Output of a DFT surrogate for materials that may not exist

Formula & Space group & Case & Theory & Remark & Result \\
\hline
Mg2Ti5GaAgSe12 & C2 & - & ML-r²SCAN & - & vibrational free energy (50 K) 29.6 meV/atom \\
triclinic Mn$_{2}$NaP$_{2}$S$_{8}$ & P$\bar{1}$ & - & ML-r²SCAN+U & - & lead of parallel spins over the best other order -11 meV per magnetic atom \\
monoclinic IrSb$_{3}$Sr$_{3}$ & C2/m & - & ML-r²SCAN+rVV10 & - & density 6.29 g/cm³ \\
orthorhombic Cl$_{2}$Li$_{5}$O$_{4}$Sb & Amm2 & - & ML-r²SCAN shifted to the HSE06 gap & - & Abbe number 42.5 \\
tetragonal CaCl$_{4}$Fr$_{2}$ & I4/mmm & - & ML-r²SCAN+rVV10 & - & distance to the next conduction band 0.55 eV \\
cubic Cl$_{6}$Cs$_{2}$Mn & Fm$\bar{3}$m & - & ML-r²SCAN+U+rVV10 shifted to the HSE06 gap & - & refractive index at long wavelengths 1.96 \\
InGaAs (In content 31.25%)/AlGaAs (Al content 75%), (001) orientation, at the in-plane lattice constant of In$_{0.5}$Ga$_{0.5}$As & - & - & ML-HSE06 + spin-orbit coupling & - & predicted second layer's gap 1.61 eV \\
tetragonal In$_{2}$PdZn$_{9}$ & P4/mmm & - & ML-r²SCAN & - & absorption of a small sphere in water (700 to 1350 nm) 1.27 μm²/μm³ \\
SrSe & Fm-3m & interstitial Se, in the growth that favours it most & ML-r²SCAN+rVV10 with HSE06 band edges & further charges may be stable & formation energy with Fermi level at valence band top (charge +2) 1.47 eV \\
Ce3Au3Sb4 & I-43d & at 300 K & ML-r²SCAN & - & lattice thermal conductivity in 100 nm grains 1.01 W/(m K) \\
TiHfO4 & P-421m & - & ML-r²SCAN+rVV10 & - & cohesive energy 7.41 eV/atom \\
monoclinic Bi$_{2}$Ta & C2/m & - & ML-r²SCAN+rVV10 & - & interband ε2 (0.75 eV) 30.1 \\
orthorhombic CuPd$_{2}$Zr & Pmmn & - & ML-r²SCAN & - & daylight through a 10 nm film 21.9 % \\
Hf$_{2}$Pd/ZnS(110) Schottky contact & - & - & ML-r²SCAN with HSE06 band edges & this method failed a lab check & hole barrier 2.37 eV \\
triclinic C$_{10}$H$_{16}$Li$_{4}$K$_{2}$O$_{10}$ & P$\bar{1}$ & - & ML-r²SCAN+rVV10 and r²SCAN & - & electron Frohlich coupling 6.6 \\
SrAs2O6 & Pnma & - & ML-r²SCAN & - & vibrational free energy (600 K) -21 meV/atom \\
CaPdPtIn & F-43m & - & ML-r²SCAN & - & daylight through a 10 nm film 45.9 % \\
monoclinic C$_{5}$H$_{8}$Sc$_{4}$O$_{4}$ & Cc & - & ML-r²SCAN+rVV10 shifted to the HSE06 gap & - & efficiency of an ideal solar cell 0.5 μm thick by direct absorption 1.4 % \\
La2Pd2O5 & P42/m & - & ML-r²SCAN & - & density 7.51 g/cm³ \\
Fe2Cu7 & P-31m & - & ML-r²SCAN & - & transverse sound speed 2.55 km/s \\
orthorhombic Co$_{4}$Cu$_{2}$La$_{2}$O$_{11}$ & Pbcm & - & ML-r²SCAN & - & predicted gap slope with log volume 0.29 eV \\
tetragonal Cu$_{8}$MgO$_{24}$Zr$_{9}$ & P$\bar{4}$ & - & ML-r²SCAN+U & - & density 5.75 g/cm³ \\
ZnTe/In0.875Ga0.125As on ZnSe0.5Te0.5(001) & - & - & ML-HSE06 + spin-orbit coupling & - & predicted first layer's gap 1.93 eV \\
ZrN(100) [Fm$\bar{3}$m] contact to HfS$_{3}$(001) [P2$_{1}$/m] & - & - & ML-r²SCAN+rVV10 with HSE06 band edges & this method failed a lab check & hole barrier 1.67 eV \\
triclinic Cd$_{2}$EuO$_{6}$Sc & P$\bar{1}$ & - & ML-r²SCAN & - & lead of parallel spins over the best other order -1 meV per magnetic atom \\
rhombohedral Al$_{2}$MgPd$_{4}$Sc & R$\bar{3}$m & - & ML-r²SCAN & - & plasmonic quality −ε1/ε2 at 633 nm 0.34 \\
C10H8ClAs3O2Zn & P-1 & - & ML-r²SCAN + spin-orbit coupling & - & conduction spin splitting 0.0 meV \\
interface between Be(0001) and tetragonal zirconia-structured ZrO$_{2}$(101) & - & - & ML-r²SCAN+rVV10 & this method failed a lab check & work of adhesion (at most twice the metal's surface energy) 1.02 J/m² \\
monoclinic CaO$_{8}$Sn$_{4}$ & C2/m & 300 K & ML-r²SCAN+U & - & frequency below which heat is carried (50%) 61.7 cm-1 \\
monoclinic As$_{4}$Cr$_{2}$Cu$_{5}$O$_{18}$ & C2 & - & ML-r²SCAN+U shifted to the HSE06 gap & - & Abbe number 12.5 \\
Rb2AgAs & Cmcm & - & ML-r²SCAN+rVV10 & - & volume 32.5 Å³/atom \\
Sr3YRuVO9 & P63mc & - & ML-r²SCAN & - & electron mass (along c) 12.2 m_e \\